orthorhombic Ba<sub>2</sub>ZnAs<sub>2</sub> (010) grown on hexagonal LiO (11-20) by ML-r²SCAN+rVV10 with HSE06 band edges → valence offset (film less substrate) 2.8 eV
P-31m Li2ZrF6(10-10) on P-3m1 Ge2As2Te5(0001) by ML-r²SCAN+rVV10 with HSE06 band edges → valence offset (film less substrate) -5.9 eV
cubic SiC<sub>2</sub>N<sub>4</sub> (110) grown on B3 AlSb (110) by ML-r²SCAN+rVV10 with HSE06 band edges → valence offset (film less substrate) -2.3 eV
orthorhombic Sc<sub>2</sub>S<sub>3</sub> (001) grown on tetragonal SnO<sub>2</sub> (101) by ML-r²SCAN+rVV10 with HSE06 band edges → valence offset (film less substrate) 2.1 eV
tetragonal CsAuCl<sub>3</sub> (100) grown on monoclinic AlNbO<sub>4</sub> (001) by ML-r²SCAN+rVV10 with HSE06 band edges → valence offset (film less substrate) 1.8 eV
cubic Ge (110) grown on cubic CeO<sub>2</sub> (110) by ML-r²SCAN+rVV10 with HSE06 band edges → valence offset (film less substrate) 2.8 eV
orthorhombic SiSe<sub>2</sub> (110) grown on α-GaF<sub>3</sub> (0001), coincidence cell 3 by ML-r²SCAN+rVV10 with HSE06 band edges → valence offset (film less substrate) 5.3 eV
B1 MgO (100) grown on tetragonal CuGaSe<sub>2</sub> (110) by ML-r²SCAN+rVV10 with HSE06 band edges → valence offset (film less substrate) -1.5 eV
cubic Cu<sub>3</sub>TaS<sub>4</sub> (110) grown on tetragonal InGaP<sub>2</sub> (112) [zincblende (110)] by ML-r²SCAN+rVV10 with HSE06 band edges → valence offset (film less substrate) -0.4 eV
1:2 ordered perovskite Ba<sub>3</sub>MgNb<sub>2</sub>O<sub>9</sub> (0001) grown on orthorhombic SrCaSi (100) by ML-r²SCAN+rVV10 with HSE06 band edges → valence offset (film less substrate) -4.0 eV
monoclinic In<sub>6</sub>S<sub>7</sub> (001) grown on orthorhombic Ag<sub>2</sub>GeS<sub>3</sub> (100) by ML-r²SCAN+rVV10 with HSE06 band edges → valence offset (film less substrate) 0.8 eV
orthorhombic SrZnO<sub>2</sub> (001) grown on monoclinic ZnV<sub>2</sub>O<sub>6</sub> (10-1) by ML-r²SCAN+rVV10 with HSE06 band edges → valence offset (film less substrate) 0.7 eV
4H-CdBr<sub>2</sub> (0001) [4H polytype] grown on trigonal Tm<sub>2</sub>O<sub>2</sub>S (0001) by ML-r²SCAN+rVV10 with HSE06 band edges (remark: 4f levels left out) → valence offset (film less substrate) -2.2 eV
cubic PbTe (100) grown on hexagonal MoSe<sub>2</sub> (0001) by ML-r²SCAN+rVV10 with HSE06 band edges → valence offset (film less substrate) 0.5 eV
t-HfO<sub>2</sub> (001) grown on cubic SrS (100) by ML-r²SCAN+rVV10 with HSE06 band edges → valence offset (film less substrate) -2.8 eV
hexagonal GaN (0001)A grown on cubic C (110), coincidence cell 3 by ML-r²SCAN+rVV10 with HSE06 band edges → valence offset (film less substrate) -0.3 eV